Calculated results with some random noise added

When the (Al_Hf + Ba_Hf) complex in m-HfO2 is calculated with approximate hybrid DFT (HSE06) (remark: the host may rearrange around Al_Hf–Ba_Hf(-1)), the (-/3-) thermodynamic transition level above the valence band edge is 2.21 eV.
We ran approximate hybrid DFT (HSE06) on As on Si's site next to a vacancy of Si in 4H-SiC (P63mc) (remark: As_Si–v_Si can rearrange into a lower defect) and found that its (2-/3-) thermodynamic transition level above the valence band edge is 2.79 eV.